| Crystal | Symmetry | System | Method | Remark | Result |
|---|---|---|---|---|---|
| CuMnSeO | #160 | - | ML-r2SCAN | - | heat of formation -0.9 eV atom⁻¹ |
| amorphous Al57Ti27Sr13Ir3 oxide | - | - | ML-r2SCAN+rVV10 | a learned potential made the glass | ΔEf -3.2 eV atom⁻¹ |
| 1L-SnS2/NbN (100) | - | - | ML-r2SCAN+rVV10 | - | unrelaxed interfacial cleavage energy 2.9 J/m^2 |
| In4Pd5Rh5 | #12 | - | ML-r2SCAN | - | heat of formation -0.3 eV atom⁻¹ |
| NaInGeSe4 | P1 | - | ML-HSE06 | - | electronic part of the relative permittivity (εel) 5.5 |
| non-crystalline gallium-germanium-silicon-sulfur (8 at.% Ga, 23 at.% Ge, 9 at.% Si and 60 at.% S) | - | - | ML-r2SCAN+D3 | a learned potential made the glass | formation energy E_f -0.4 eV atom⁻¹ |
| I4/mmm CsAuCl3(001) on Fm-3m Co2MnAl(110) | - | - | ML-r2SCAN+rVV10 | this method failed a lab check | interfacial work of separation 1.0 J/m^2 |
| K3Rb3Ge3Te4S19 | #2 | - | ML-r2SCAN+rVV10 | - | electron effective mass m* 1.8 m₀ |
| HgAl2SiO6 | #5 | - | ML-r2SCAN+U | without LO-TO splitting | highest phonon wavenumber at q = 0 (without LO–TO splitting) 994 1/cm |
| Ba3RuN3 | #176 | - | ML-r2SCAN | - | bulk modulus K 47 GPa |
| amorphous SiO2–HfO2 dielectric stack incorporating a layer of Ti–Al–O with cation fractions of 75% Ti and 25% Al | - | - | ML-r2SCAN | a learned potential made the glass; this method failed a lab check; the HfO2 is largely crystalline | ΔVth 0.01 V |
| Sr4Cu4Mn5Fe3O24 | #44 | - | ML-HSE06 | - | estimated Eg 0.6 eV |
| YAgTe2 | #113 | - | ML-r2SCAN+rVV10 | - | Tr(κL)/3 of the isotopically pure material at 300 K (BTE, r2SCAN functional) 1.2 W/(m K) |
| Be0.6La0.4O1.2/1L-WS2 | - | - | ML-r2SCAN with hybrid band edges | a learned potential made the glass; this method failed a lab check | electron injection barrier 3.4 eV |
| Mg4Zr3Zn2F24 | #12 | - | ML-r2SCAN | without LO-TO splitting | highest phonon wavenumber at q = 0 (without LO–TO splitting) 644 1/cm |
| BaPtSi4 | Cmcm | - | ML-r2SCAN | - | heat of formation -0.4 eV atom⁻¹ |
| BaMg5Ta2O2N6 | #7 | - | ML-r2SCAN | - | electronic part of the relative permittivity (εel) 5.5 |
| non-crystalline silicon-carbon-nitrogen-oxygen (36 at.% Si, 27 at.% C, 24 at.% N and 13 at.% O, ρ = 2.773 g/cm³) | - | - | ML-r2SCAN+rVV10 | a learned potential made the glass | E 221 GPa |
| I41md NbAs(001) on P21/c ZrO2(11-1), fit 2 | - | - | ML-r2SCAN+rVV10 with HSE06 band edges | this method failed a lab check | n-type Schottky barrier height 1.0 eV |
| C12H11NO7 | #2 | - | ML-HSE06 | - | estimated Eg 3.6 eV |
| Ba3ScCrO6 | #167 | (10-11) surface plane, from the bulk band edges | ML-r2SCAN+U | - | ionisation energy 3.2 eV |
| MgV2Ga3Ge | #42 | (1 0 0) surface plane | ML-r2SCAN | - | γ_surf 1.3 J/m^2 |
| PrTh2MnGa6Os2 | I4/mmm | - | ML-r2SCAN | - | intraband plasma frequency 2.5 eV |
| BaTi4Ir2Pd | P1 | - | ML-r2SCAN | - | intraband plasma frequency 2.1 eV |
| Sb on top of AlAs (001) | - | - | ML-r2SCAN | - | interfacial energy per unit area (γ_int) 0.7 J/m^2 |
| SrSn(AsO4)2 | #12 | (1 0 0) surface plane, from the bulk band edges | ML-r2SCAN+U | - | ionisation energy 9.3 eV |
| non-crystalline antimony-tellurium-sulfur (40 at.% Sb, 4 at.% Te and 56 at.% S) | - | - | ML-HSE06 | a learned potential made the glass | estimated gap without tail states 2.1 eV |
| 1L-WSSe (Se side down)/Co (0001) | - | - | ML-r2SCAN+rVV10 | - | unrelaxed interfacial cleavage energy 0.9 J/m^2 |
| K2Co2SeO3 | #14 | - | ML-r2SCAN+U | - | estimated Eg 1.2 eV |
| Ni2Si (101) (Co2Si structure)–Rh (111) interface | - | - | ML-r2SCAN+rVV10 | this method failed a lab check | interfacial work of separation 4.5 J/m^2 |
| Ag (silver) | #139 | dilute Mn impurity | ML-r2SCAN | - | solution energy referenced to the solute's elemental chemical potential 0.2 eV |
| amorphous Co57B37Fe6 oxide | - | - | ML-r2SCAN+rVV10 | a learned potential made the glass | E 79 GPa |